{"formula": "MgSSe (Se fraction 0.625)–In₀.₃₁₂₅Al₀.₆₈₇₅As₀.₈₇₅P₀.₁₂₅ heterointerface, strained to InP (110)", "xc": "ML-HSE06 with spin–orbit coupling", "remark": "this method failed a lab check", "Ec(In₀.₃₁₂₅Al₀.₆₈₇₅As₀.₈₇₅P₀.₁₂₅) - Ec(MgS₀.₃₇₅Se₀.₆₂₅) [eV]": -0.1}
{"formula": "AlP–Ge heterointerface, strained to Si₀.₉₃₇₅Ge₀.₀₆₂₅ (001)", "xc": "ML-HSE06 with spin–orbit coupling", "remark": "this method failed a lab check", "Ec(Ge) - Ec(AlP) [eV]": 0.5}
{"formula": "In₀.₆₂₅Al₀.₃₇₅As₀.₃₁₂₅P₀.₆₈₇₅–In₀.₁₈₇₅Al₀.₈₁₂₅As₀.₄₃₇₅P₀.₅₆₂₅ heterointerface, strained to Al₀.₅₆₂₅Ga₀.₄₃₇₅As (001)", "xc": "ML-HSE06 with spin–orbit coupling", "remark": "this method failed a lab check", "Ec(In₀.₁₈₇₅Al₀.₈₁₂₅As₀.₄₃₇₅P₀.₅₆₂₅) - Ec(In₀.₆₂₅Al₀.₃₇₅As₀.₃₁₂₅P₀.₆₈₇₅) [eV]": -0.2}
{"formula": "InP–In₀.₅₆₂₅Al₀.₄₃₇₅As₀.₉₃₇₅Sb₀.₀₆₂₅ heterointerface, strained to InP (110)", "xc": "ML-HSE06 with spin–orbit coupling", "remark": "this method failed a lab check", "Ec(In₀.₅₆₂₅Al₀.₄₃₇₅As₀.₉₃₇₅Sb₀.₀₆₂₅) - Ec(InP) [eV]": 0.1}
{"formula": "ZnSe/AlAs0.875Sb0.125 on GaAs(001)", "xc": "ML-HSE06 with spin–orbit coupling", "remark": "this method failed a lab check", "Ec(AlAs₀.₈₇₅Sb₀.₁₂₅) - Ec(ZnSe) [eV]": 0.1}
{"formula": "ZnCdSe (Zn fraction 0.4375)–Zn₀.₃₇₅Cd₀.₁₂₅Mg₀.₅S heterointerface, strained to InP (001)", "xc": "ML-HSE06 with spin–orbit coupling", "remark": "this method failed a lab check", "Ec(Zn₀.₃₇₅Cd₀.₁₂₅Mg₀.₅S) - Ec(Zn₀.₄₃₇₅Cd₀.₅₆₂₅Se) [eV]": 0.8}
{"formula": "ZnSe/Zn0.3125Cd0.25Mg0.4375S on GaAs(001)", "xc": "ML-HSE06 with spin–orbit coupling", "remark": "this method failed a lab check", "Ec(Zn₀.₃₁₂₅Cd₀.₂₅Mg₀.₄₃₇₅S) - Ec(ZnSe) [eV]": 0.0}
{"formula": "GaAs–AlAsSb (Sb fraction 0.8125) heterointerface, strained to Al₀.₆₈₇₅Ga₀.₃₁₂₅As (001)", "xc": "ML-HSE06 with spin–orbit coupling", "remark": "this method failed a lab check", "Ec(AlAs₀.₁₈₇₅Sb₀.₈₁₂₅) - Ec(GaAs) [eV]": 0.0}
{"formula": "In₀.₇₅Ga₀.₂₅As₀.₈₁₂₅P₀.₁₈₇₅–In₀.₅Al₀.₁₂₅Ga₀.₃₇₅As heterointerface, strained to GaAs (001)", "xc": "ML-HSE06 with spin–orbit coupling", "remark": "this method failed a lab check", "Ec(In₀.₅Al₀.₁₂₅Ga₀.₃₇₅As) - Ec(In₀.₇₅Ga₀.₂₅As₀.₈₁₂₅P₀.₁₈₇₅) [eV]": 0.2}
{"formula": "AlAsSb (Sb fraction 0.3125)–AlP heterointerface, strained to GaAs (001)", "xc": "ML-HSE06 with spin–orbit coupling", "remark": "this method failed a lab check", "Ec(AlP) - Ec(AlAs₀.₆₈₇₅Sb₀.₃₁₂₅) [eV]": -0.4}
{"formula": "InAs–In₀.₅₆₂₅Al₀.₄₃₇₅As₀.₄₃₇₅P₀.₅₆₂₅ heterointerface, strained to GaAs (001)", "xc": "ML-HSE06 with spin–orbit coupling", "remark": "this method failed a lab check", "Ec(In₀.₅₆₂₅Al₀.₄₃₇₅As₀.₄₃₇₅P₀.₅₆₂₅) - Ec(InAs) [eV]": 0.9}
{"formula": "Zn₀.₆₂₅Mg₀.₃₇₅S₀.₈₇₅Te₀.₁₂₅–Zn₀.₈₇₅Cd₀.₁₂₅S₀.₀₆₂₅Se₀.₉₃₇₅ heterointerface, strained to GaAs (001)", "xc": "ML-HSE06 with spin–orbit coupling", "remark": "this method failed a lab check", "Ec(Zn₀.₈₇₅Cd₀.₁₂₅S₀.₀₆₂₅Se₀.₉₃₇₅) - Ec(Zn₀.₆₂₅Mg₀.₃₇₅S₀.₈₇₅Te₀.₁₂₅) [eV]": -0.4}
{"formula": "InGaSb (In fraction 0.5)–AlAsSb (Sb fraction 0.8125) heterointerface, strained to GaSb (001)", "xc": "ML-HSE06 with spin–orbit coupling", "remark": "this method failed a lab check", "Ec(AlAs₀.₁₈₇₅Sb₀.₈₁₂₅) - Ec(In₀.₅Ga₀.₅Sb) [eV]": 0.5}
{"formula": "In0.5625Ga0.4375As0.6875Sb0.3125/In0.1875Al0.3125Ga0.5As0.375Sb0.625 on InAs0.8125P0.1875(110)", "xc": "ML-HSE06 with spin–orbit coupling", "remark": "this method failed a lab check", "Ec(In₀.₁₈₇₅Al₀.₃₁₂₅Ga₀.₅As₀.₃₇₅Sb₀.₆₂₅) - Ec(In₀.₅₆₂₅Ga₀.₄₃₇₅As₀.₆₈₇₅Sb₀.₃₁₂₅) [eV]": 0.6}
{"formula": "AlGaAs (Al fraction 0.9375)–InAsP (P fraction 0.25) heterointerface, strained to InAs (110)", "xc": "ML-HSE06 with spin–orbit coupling", "remark": "this method failed a lab check", "Ec(InAs₀.₇₅P₀.₂₅) - Ec(Al₀.₉₃₇₅Ga₀.₀₆₂₅As) [eV]": -0.7}
{"formula": "InPSb (Sb fraction 0.875)–In₀.₄₃₇₅Al₀.₅₆₂₅As₀.₁₂₅Sb₀.₈₇₅ heterointerface, strained to InP (110)", "xc": "ML-HSE06 with spin–orbit coupling", "remark": "this method failed a lab check", "Ec(In₀.₄₃₇₅Al₀.₅₆₂₅As₀.₁₂₅Sb₀.₈₇₅) - Ec(InP₀.₁₂₅Sb₀.₈₇₅) [eV]": 0.5}